Compound  Space group  Functional  Rms Fermi velocity [×10⁵ m/s]
tetragonal CaFeSn  P4/nmm  ML-r²SCAN  2.65
orthorhombic La₂Ni₂RhGe₂  Pmma  ML-r²SCAN  2.91
monoclinic Ba₃ScHf₂As₆  C2/m  ML-r²SCAN+rVV10  5.15
Sn2Rh5Zn5  Pmmm  ML-r²SCAN  6.11
Ca2ErBeSe4  P2/m  ML-r²SCAN  6.12
tetragonal GaIr₄Ni₂Sn  P4/mmm  ML-r²SCAN  3.91
hexagonal AgRhSi  P6̄m2  ML-r²SCAN  7.82
Rb6Ba8NbCr3O4  I4/mmm  ML-r²SCAN  2.37
Ti2Ru5AlSi2  P4/mbm  ML-r²SCAN  3.03
orthorhombic Re₃SiO₆  Cmmm  ML-r²SCAN  2.82
Zr9Mn4Ni2SnRu6  C2/c  ML-r²SCAN  2.04
orthorhombic AlSb₂  Cmce  ML-r²SCAN  8.2